Estimated by a model fitted to DFT

P63/mmc Mg (0001)/Pm-3m TmMg (110) interface
functional: ML-r2SCAN+rVV10
W_sep: 1.7 J m⁻²

Al (111)/LiTaO3 (10−10) stack
functional: ML-r2SCAN+rVV10
remark: this method failed a lab check: a work of adhesion's change between two substrates
W_sep: 1.1 J m⁻²

Cmcm Pd3Te2 (110)/Fm-3m Ir2P (100) interface
functional: ML-r2SCAN+rVV10
W_sep: 2.8 J m⁻²

Pm-3m YMg(110) on Fm-3m Cu(100)
functional: ML-r2SCAN+rVV10
W_sep: 2.7 J m⁻²

I-42d CuGaS2(110) on F-43m CdSe(110)
functional: ML-r2SCAN+rVV10
W_sep: 0.4 J m⁻²

P4/mcc NbTe4(111) on Pnma TiB(210)
functional: ML-r2SCAN+rVV10
W_sep: 2.3 J m⁻²

P6/mmm AlB2(10-11) on Pm-3n Mo3Ga(110)
functional: ML-r2SCAN+rVV10
W_sep: 4.3 J m⁻²

P63/mmc C(0001) on P213 CoSi(111)
functional: ML-r2SCAN+rVV10
W_sep: 0.7 J m⁻²

Pm-3m Ti3InN (110)/I4/mmm ZrH2 (101) interface
functional: ML-r2SCAN+rVV10
W_sep: 3 J m⁻²

I4/mcm Hf2Si (101)/P63/mmc BaAgSb (0001) interface
functional: ML-r2SCAN+rVV10
remark: this method failed a lab check: work of separation
W_sep: 1 J m⁻²

P63/m Nb3Te4 (10-10)/P2/c InTaO4 (110) interface
functional: ML-r2SCAN+rVV10
remark: this method failed a lab check: work of separation
W_sep: 1.3 J m⁻²

Pnma SrCO3 (001)/I4/m CsAgO (101) interface
functional: ML-r2SCAN+rVV10
W_sep: 0.6 J m⁻²

P63/mmc Hf (10-11)/P6/mmm SrAg5 (0001) interface
functional: ML-r2SCAN+rVV10
W_sep: 2.7 J m⁻²

Im-3m Ta(110) on I-43m Pd16S7(110)
functional: ML-r2SCAN+rVV10
W_sep: 4.4 J m⁻²

C2/m Sc2Si2O7 (010)/Cmc21 Ag2GeS3 (100) interface
functional: ML-r2SCAN+rVV10
W_sep: 0.5 J m⁻²

Pmc21 AlInN2 (110) [wurtzite (10-10)]/I41/a SrMoO4 (101) interface
functional: ML-r2SCAN+rVV10
W_sep: 1.1 J m⁻²

Fm-3m ZrO2 (110)/R-3m B6O (01-12) interface
functional: ML-r2SCAN+rVV10
W_sep: 2.7 J m⁻²

P-43m Cu3NbSe4 (100)/Fd-3m Ge (100) interface
functional: ML-r2SCAN+rVV10
W_sep: 0.8 J m⁻²

Fm-3m HfN (100)/Pm-3m HoMg (100) interface
functional: ML-r2SCAN+rVV10
W_sep: 2 J m⁻²

Pm-3m NbIr3 (111)/P-3m1 Ta2C (01-11) interface
functional: ML-r2SCAN+rVV10
W_sep: 4.5 J m⁻²

Fm-3m MgO (100)/Fm-3m MgS (100) interface
functional: ML-r2SCAN+rVV10
W_sep: 0.5 J m⁻²

I4/mmm Pa (110)/I4/mcm CuAl2 (101) interface
functional: ML-r2SCAN+rVV10
W_sep: 3 J m⁻²

Fm-3m PtIn2 (110)/F-43m BP (110) interface
functional: ML-r2SCAN+rVV10
remark: this method failed a lab check: work of separation
W_sep: 1.8 J m⁻²

P4/nmm LaOF (101)/R3m MoS2 (0001) interface
functional: ML-r2SCAN+rVV10
W_sep: 0.4 J m⁻²

Pnma BaCu2Se2 (001)/Pmn21 Cu2ZnSiS4 (110) interface
functional: ML-r2SCAN+rVV10
W_sep: 0.8 J m⁻²

P63/mmc Zr3Al3C5 (0001)/Fdd2 PdF4 (110) interface
functional: ML-r2SCAN+rVV10
remark: this method failed a lab check: work of separation
W_sep: 7 J m⁻²

Fm-3m NdTe (100)/P213 CoSi (100) interface
functional: ML-r2SCAN+rVV10
W_sep: 2.2 J m⁻²

I4/mcm Ta2Ni (110)/Fm-3m PbSe (111) interface
functional: ML-r2SCAN+rVV10
remark: this method failed a lab check: work of separation
W_sep: 3 J m⁻²

Pm-3m AuZn (110)/Immm Ti3B4 (001) interface
functional: ML-r2SCAN+rVV10
W_sep: 2.9 J m⁻²

Fm-3m PbF2 (110)/P-4m2 InGaAs2 (100) [zincblende (110)] interface
functional: ML-r2SCAN+rVV10
W_sep: 0.8 J m⁻²

Fm-3m Co2FeAl (110)/Pm-3n V3Ge (110) interface
functional: ML-r2SCAN+rVV10
W_sep: 4.8 J m⁻²

Pm-3m VTc (111)/Fm-3m Rb2O (111) interface
functional: ML-r2SCAN+rVV10
remark: this method failed a lab check: work of separation
W_sep: 0.6 J m⁻²